monoclinic Ge<sub>5</sub>S<sub>6</sub> in C2/m, (11-2) surface; ML-DFT-r2SCAN; surface energy per unit area 0.1 J/m²
monoclinic ordered AgInSe<sub>1.5</sub>S<sub>0.5</sub> in C2, fluorine dopant on a sulfur site; ML-DFT-HSE06 (remark: further charges may be stable); E(0/1+) - E<sub>VBM</sub> 1.1 eV
Ga<sub>0.5</sub>In<sub>0.5</sub>As/AlSb<sub>0.875</sub>As<sub>0.125</sub> (substrate: InAs(110)); ML-HSE06 + SOC (remark: this method failed a lab check); band offset CBM(AlAs<sub>0.125</sub>Sb<sub>0.875</sub>) − CBM(In<sub>0.5</sub>Ga<sub>0.5</sub>As) 1.4 eV
P6<sub>3</sub>/mmc strontium (10-11) contact to P6<sub>3</sub>/m silicon nitride (10-10), lattice match 2; ML-r²SCAN+rVV10 with HSE06 band edges (remark: this method failed a lab check); n-type barrier height 3.2 eV
cuprite (Cu<sub>2</sub>O), nitrogen dopant on an oxygen site, in the growth environment that most promotes this defect; ML-r²SCAN with HSE06 band edges (remark: further charges may be stable); defect formation energy E^f for a mid-gap Fermi level 2.3 eV
orthorhombic GeAuScS<sub>3</sub> in Fddd, 300 K; ML-DFT-r2SCAN; monoisotopic lattice thermal conductivity 1.6 W m-1 K-1
rhombohedral SrNi<sub>4</sub>ZnSn<sub>2</sub> in R-3m; ML-DFT-r2SCAN; predicted band gap 0.0 eV
orthorhombic Ca<sub>7</sub>SnGe<sub>2</sub>N<sub>2</sub> in Cmmm, N<sub>i</sub> diffusion, path: the easiest; ML-r²SCAN on a learned potential's paths; E<sub>mig</sub> 0.9 eV